Calculated results with some random noise added

Crystal, Symmetry, Case, Method, Remark, Result
In2O3, Ia-3, "Fe migration by the interstitial mechanism, bixbyite, charge +2, unpaired electrons: 4", approximate hybrid DFT (HSE06), -, migration barrier (in all three dimensions) 0.48 eV
InGaZnO₄ (IGZO), No. 10, "vacancy-hydrogen pair (Vac_Ga–Hᵢ), ordered alloy structure", approximate hybrid DFT (HSE06), the host may rearrange around v_Ga–H_i(+1); the host may rearrange around v_Ga(0); v_Ga can rearrange into a lower defect, binding energy (positive if they attract) (v_Ga(0) + H_i(+1) → v_Ga–H_i(+1)) 1.31 eV
Y3Al5O12, Ia-3d, "Ge migration by the interstitial mechanism, garnet, charge +2", approximate hybrid DFT (HSE06), -, migration barrier (along [1 1 -1]) 0.68 eV
bixbyite yttrium(III) oxide, -, fluorine-fluorine pair (F_O–F_O), approximate hybrid DFT (HSE06), -, binding energy (positive if they attract) (F_O(-1) + F_O(-1) → F_O–F_O(-2)) -0.2 eV
Si (silicon), -, gold-tellurium pair (Au_Si–Te_Si), approximate hybrid DFT (HSE06), -, binding energy (positive if they attract) (between neutral defects) 2.28 eV
GaAs (gallium(III) arsenide), -, gallium-lithium pair (Ga_As–Liᵢ), approximate hybrid DFT (HSE06), -, transition level above valence band (0/-1) 0.12 eV
2H-tungsten diselenide, -, niobium-oxygen pair (Nb_W–O_Se), approximate hybrid DFT (HSE06), -, binding energy (positive if they attract) (Nb_W(-1) + O_Se(0) → Nb_W–O_Se(-1)) 0.86 eV
rutile stannic oxide, No. 136, gallium-niobium pair (Ga_Sn–Nb_Sn), approximate hybrid DFT (HSE06), -, transition level above valence band (+1/0) 0.92 eV